Surrogate-model predictions

{"formula": "Na(110) on TiO2(110) (brookite structure)", "xc": "ML-estimated r2SCAN+rVV10", "remark": "this method failed a lab check: a work of adhesion's change between two substrates", "W_sep [J m⁻²]": 1.4}
{"formula": "P2₁/c Pd₇Se₂(100)/I4/mcm TiSb₂(112) stack", "xc": "ML-estimated r2SCAN+rVV10", "W_sep [J m⁻²]": 2.6}
{"formula": "P3̄m1 AgScSe₂(101̄0)/Pnma GeSe(100) stack", "xc": "ML-estimated r2SCAN+rVV10", "W_sep [J m⁻²]": 0.3}
{"formula": "Fm3̄m TbN(100)/Pnna GeAsSe(001) stack", "xc": "ML-estimated r2SCAN+rVV10", "W_sep [J m⁻²]": 0.7}
{"formula": "P63/mmc NiAs(10-10) on P63/mmc Cd(0001)", "xc": "ML-estimated r2SCAN+rVV10", "W_sep [J m⁻²]": 1.2}
{"formula": "Cmcm YGe(010)/P3̄1m Ta₂N(101̄0) stack", "xc": "ML-estimated r2SCAN+rVV10", "W_sep [J m⁻²]": 2.8}
{"formula": "R3̄ BaSnF₆(101̄0)/I4₁/a CaZnF₄(001) stack", "xc": "ML-estimated r2SCAN+rVV10", "W_sep [J m⁻²]": 0.8}
{"formula": "Fm-3m LuS(100) on Fm-3m Rh(100)", "xc": "ML-estimated r2SCAN+rVV10", "W_sep [J m⁻²]": 3.5}
{"formula": "Fm3̄m ZrB₁₂(100)/C2/m CoGe(100) stack", "xc": "ML-estimated r2SCAN+rVV10", "W_sep [J m⁻²]": 3.2}
{"formula": "Fm3̄m Pt(110)/C2/m In₂Ge₂O₇(010) stack", "xc": "ML-estimated r2SCAN+rVV10", "remark": "this method failed a lab check: work of separation", "W_sep [J m⁻²]": 1.7}
{"formula": "I4/mmm ZrAl₃(001)/Pnma SrNbO₃(010) stack", "xc": "ML-estimated r2SCAN+rVV10", "W_sep [J m⁻²]": 2.4}
{"formula": "Pnma TiB(210)/Im3̄m Li(110) stack", "xc": "ML-estimated r2SCAN+rVV10", "W_sep [J m⁻²]": 1.8}